At the ML-r2SCAN+rVV10 with HSE06 band edges level, F-43m BeTe(110) on Cmce LaOS(201) shows a VBO (BeTe relative to LaOS) of 0.38 eV. According to ML-r2SCAN+rVV10 with HSE06 band edges, ThSe(100) [Fm-3m] on top of RbAu(110) [Pm-3m] (remark: this method failed a lab check) has an electron barrier height of -0.28 eV.